crystal & symmetry & functional & r.m.s. Fermi speed [×10⁵ m/s] \\
\hline
monoclinic Co5Fe2Zn3 & C2/m, No. 12 & ML-r2SCAN & 5.21 \\
orthorhombic Ag3Ba2RhSc3Si & Pmn21, No. 31 & ML-r2SCAN+rVV10 & 2.56 \\
tetragonal Ba2C30Ga4La2Nb9 & P4/mmm, No. 123 & ML-r2SCAN & 4.23 \\
tetragonal Ga3W & I4/mmm, No. 139 & ML-r2SCAN & 5.31 \\
Zn2BP2Pt10 & P3m1 & ML-r2SCAN & 4.70 \\
triclinic O6PdTi2Yb & P-1, No. 2 & ML-r2SCAN & 0.582 \\
hexagonal Ba2IrMn3 & P63/mmc, No. 194 & ML-r2SCAN & 2.46 \\
SRuB & Pnma & ML-r2SCAN & 3.28 \\
orthorhombic ordered LaAl0.5Ga1.5 & Fmmm, No. 69 & ML-r2SCAN & 4.75 \\
hexagonal Al9CaRh2 & P6/mmm, No. 191 & ML-r2SCAN & 8.0 \\
rhombohedral O3PSc8Te3 & R-3m, No. 166 & ML-r2SCAN & 2.59 \\
V2IrTe & R3m & ML-r2SCAN+rVV10 & 2.66 \\
LuNiRh & P63/mmc & ML-r2SCAN & 3.37 \\
monoclinic CrSTi4 & C2/m, No. 12 & ML-r2SCAN & 2.35 \\
hexagonal Au12Ga2NiSnZn5 & P63/mmc, No. 194 & ML-r2SCAN & 7.87 \\
hexagonal La8Te & P-62m, No. 189 & ML-r2SCAN & 2.52 \\